Formula; Theory; Remark; per-atom formation energy [eV atom⁻¹]
amorphous Al₀.₈₂B₀.₁₈O₁.₅; ML-r2SCAN+rVV10; a learned potential made the glass; -3.09
amorphous Si70Mo30 oxide; ML-r2SCAN+rVV10; a learned potential made the glass; -2.72
amorphous Hf96Ti4 oxide; ML-r2SCAN+rVV10; a learned potential made the glass; -3.72
amorphous silicon zirconium tungsten oxynitride (Zr/(Si+Zr+W) = 0.16, W/(Si+Zr+W) = 0.06, N/(N+O) = 0.72); ML-r2SCAN+rVV10; a learned potential made the glass; -1.61
amorphous P₀.₇₂Sn₀.₂₈O₂.₃₆; ML-r2SCAN+rVV10; a learned potential made the glass; -2.15
amorphous Si39Ca33B28 oxynitride with 19% N; ML-r2SCAN+rVV10; a learned potential made the glass; -2.65
amorphous B-Si (32 at.% Si, balance B, ρ = 2.252 g/cm³); ML-r2SCAN+rVV10; a learned potential made the glass; 0.31
amorphous Sn₀.₄₆Mg₀.₄In₀.₁₄O₁.₅₃; ML-r2SCAN+rVV10; a learned potential made the glass; -2.14
amorphous Al₀.₉₆Y₀.₀₄O₁.₅; ML-r2SCAN+rVV10; a learned potential made the glass; -3.26
amorphous C₀.₈₆N₀.₁₄ (ρ = 2.301 g/cm³); ML-r2SCAN+rVV10; a learned potential made the glass; 0.37
amorphous Ge73Ga15Ba12 oxide; ML-r2SCAN+rVV10; a learned potential made the glass; -1.92
amorphous Co₀.₁Si₀.₃₈C₀.₅₂ (ρ = 1.547 g/cm³); ML-r2SCAN+rVV10; a learned potential made the glass; 0.48
amorphous In₀.₄₈Zn₀.₄Nb₀.₁₂O₁.₄₂; ML-r2SCAN+rVV10; a learned potential made the glass; -1.89
Sc2O3–Ta2O5–HfO2 glass (46.4 mol% Sc2O3, 35.5 mol% Ta2O5, 18.2 mol% HfO2); ML-r2SCAN+rVV10; a learned potential made the glass; -3.47
amorphous hafnium aluminum yttrium oxynitride (Al/(Hf+Al+Y) = 0.12, Y/(Hf+Al+Y) = 0.05, N/(N+O) = 0.06); ML-r2SCAN+rVV10; a learned potential made the glass; -3.56
amorphous Sn56Zr33Si11 oxide; ML-r2SCAN+rVV10; a learned potential made the glass; -2.48